Output of a DFT surrogate for known or invented materials (not calculations)

When Ti2Te3 in Pbcn is calculated with ML-r2SCAN+rVV10, the formation energy is -0.83 eV/atom.

We ran ML-r2SCAN+rVV10 on Mg4P3 in I-43d and found that its predicted band gap is 0.00 eV.

When the (33-1) surface of AlB3O6 in C2/m (from the bulk band edges) is calculated with ML-DFT-HSE06, the ionization potential is 8.87 eV.

We ran ML-r2SCAN+rVV10 on glassy Hf0.81P0.19O2.095 (remark: a learned potential made the glass) and found that its Young's modulus is 120 GPa.

We ran ML-DFT-HSE06 on a Cr-for-Zn substitution (CrZn) in zinc gallium sulfide (ZnGa2S4) in I-4 (remark: further charges may be stable) and found that its transition level above valence band (0/-1) is 2.62 eV.

We ran ML-DFT-r2SCAN on CaMgZnSi2 in I-4m2 and found that its formation energy is -0.33 eV/atom.

We ran ML-DFT-r2SCAN on the (010) surface of Sc8Zn2Pd3Au3 in Ima2 and found that its surface energy is 1.30 J/m2.

We ran ML-HSE06 + SOC on Al0.3125Ga0.6875P/AlP on GaP(001) (remark: this method failed a lab check) and found that its electron barrier from the first layer into the second is -0.44 eV.

We ran ML-r2SCAN+rVV10 with HSE06 band edges on the F-43m GaP(110)/Fm-3m BaF2(111) interface, lattice match 3 and found that its valence offset (film less substrate) is 5.24 eV.

When SrCa2In2P4 in C2 is calculated with ML-DFT-r2SCAN, the electron effective mass is 0.41 m_e.

We ran ML-DFT-r2SCAN on Pb4RhSb3O13 in R3m and found that its hole mass is 3.8 m_e.

When Y3ZnO6 in I-43d is calculated with ML-DFT-HSE06, the predicted band gap is 0.00 eV.